Learned estimates of DFT results for real and hypothetical materials (not simulated directly):

Ti impurity in Pd at T = 500 K by ML-r2SCAN => ΔG_seg (bulk → GB) 0.0 eV
tetragonal CoGeS₃ (P4₂/mnm, tetragonal) by ML-r2SCAN and r2SCAN+rVV10 => ε∞ 6.6
(112)-oriented orthorhombic TiNiSc surface (Imma, orthorhombic) by ML-r2SCAN => E_vac − EF 3.6 eV
Mn2SnCl6 (P-31m) by ML-HSE06 => predicted Eg 4.1 eV